## BaFe2Co2CuO7 [P-1, no. 2]
ML-DFT-HSE06 results
birefringence Δn: 0.13

## Y2CdC3O7 [Cm, no. 8]
ML-r2SCAN, of the electrons alone, at long wavelengths results
birefringence Δn: 0.12

## La3MnCuBiS8 [Cm]
ML-DFT-HSE06 results
birefringence Δn: 0.23

## LiIn(CN2)2 [Pbcn, no. 60]
ML-DFT-HSE06 results
birefringence Δn: 0.50

## Er2SiPo2PbS4 [P2/m, no. 10]
ML-HSE06, of the electrons alone, at long wavelengths results
birefringence Δn: 0.32

## lutetium scandate (LuScO3) [P6_3cm, no. 185]
ML-DFT-HSE06 results
birefringence Δn: 0.04

## apatite-type Ba5Os3O15Cl
ML-DFT-HSE06 results
birefringence Δn: 0.04

## W2MoS6 [P3m1]
ML-DFT-r2SCAN results
birefringence Δn: 1.45

## AgPd(BF4)F2 [P1, no. 1]
ML-DFT-r2SCAN results
birefringence Δn: 0.23

## La3DyO6 [Cmc2_1, no. 36]
ML-DFT-HSE06 results
birefringence Δn: 0.03

## Ba5Nb2O10 [Cmc2_1, no. 36]
ML-DFT-HSE06 results
birefringence Δn: 0.05

## Li2ZnPtO4 [Pmn21]
ML-DFT-HSE06 results
birefringence Δn: 0.32

## Ag3BeF5 [I4/mcm]
ML-PBEsol+U results
birefringence Δn: 0.02

## CaCoRuF8 [Pnma]
ML-r2SCAN and HSE06 results
birefringence Δn: 0.03

## MgZnSi2As4 [I-4, no. 82]
ML-DFT-r2SCAN results
birefringence Δn: 0.03

## MnSrF4 [P-1]
ML-r2SCAN+U and HSE06 results
birefringence Δn: 0.02